At the ML-HSE06 level, SrAl3VS8 (P4_2/mnm, tetragonal) shows a density of 2.42 g/cm³. At the ML-r2SCAN level, SmSc4In4PS6 (R3m) shows a density of 4.49 g/cm³. At the ML-r2SCAN level, MnNbWAs6 (C2/m, monoclinic) shows a density of 8.22 g/cm³. According to ML-r2SCAN, TiNb3B4 (Pmm2) has a density of 6.84 g/cm³. According to ML-r²SCANh, YScTe2Se2 (P2_1/c, monoclinic) has a density of 5.50 g/cm³. According to ML-r2SCAN, Y7Zn12Sn (R-3, rhombohedral) has a density of 6.20 g/cm³. According to ML-HSE06, InSbS4 (P2/m, monoclinic) has a density of 4.25 g/cm³. At the ML-r2SCAN level, MnRu3 (I4/mmm, tetragonal) shows a density of 11.0 g/cm³. According to ML-r2SCAN, Zr4Sr (I4/m, tetragonal) has a density of 5.57 g/cm³. At the ML-r2SCAN level, MgCoGa (Pbcm, orthorhombic) shows a density of 5.40 g/cm³. At the ML-r2SCAN level, CuIr2O6 (P-42_1m, tetragonal) shows a density of 9.5 g/cm³. At the ML-r²SCAN+rVV10 level, La8Bi3AlTe4 (R-3m, rhombohedral) shows a density of 6.79 g/cm³. At the ML-r2SCAN level, Zr5Zn4Ir (P4/mmm) shows a density of 8.29 g/cm³. At the ML-r2SCAN level, SrAgGa (P-6m2) shows a density of 5.66 g/cm³. At the ML-PBEsol level, Lu5Sc2TiN8 (Cm, monoclinic) shows a density of 9.6 g/cm³. According to ML-r2SCAN, Mg2AuSn3 (Fmmm, orthorhombic) has a density of 7.00 g/cm³.